These calculated values have been blurred a little, so none is exact

According to approximate HSE06, tantalum in place of one zirconium atom next to an extra, interstitial oxygen atom in monoclinic ZrO2 (remark: Ta_Zr–O_i(+1) is lower with its parts further apart) has a location of ε(+2/+1) above the valence band edge of 0.82 eV.
According to approximate HSE06, Sr on the Hf sublattice adjacent to substitutional Ti on the Hf site in polar orthorhombic HfO2 (remark: the host may rearrange around Sr_Hf–Ti_Hf(0)) has a transition level for 0/-2 relative to the VBM of 1.26 eV.
At the approximate HSE06 level, a nearest-neighbor pair of a V_C vacancy and substitutional Cl on the C sublattice in 4H-SiC (remark: Cl_C–v_C(+4) may not be converged) shows a ε(+4/+3) referenced to the valence band edge of -0.37 eV.
According to approximate HSE06, F on O's site next to F on O's site in zircon, ZrSiO4 (remark: F_O–F_O(0) has rearranged away from the named sites; the host may rearrange around F_O–F_O(0); the host may rearrange around F_O(-1)) has a binding energy (positive if they attract) (F_O(-1) + F_O(+1) → F_O–F_O(0)) of 0.87 eV.
According to approximate HSE06, the nearest-neighbour configuration of a single Ti atom replacing Hf and a vacancy on the Hf sublattice in hafnon, HfSiO4 has a neutral binding energy of 0.59 eV.
According to approximate HSE06, Al on Si's site next to B on Si's site in orthorhombic Si2N2O has a binding energy at E_F = the conduction band's bottom of -0.77 eV.
At the approximate HSE06 level, the Zn_Ga-Ga_i pair in beta-Ga2O3 (space group C2/m) shows a neutral-state association energy of 4.44 eV.
At the approximate HSE06 level, one Y atom in place of a host Al atom next to the Mg_Al substitutional defect in alpha-Al2O3 (space group R-3c) shows a transition level above valence band (+2/+1) of 0.27 eV.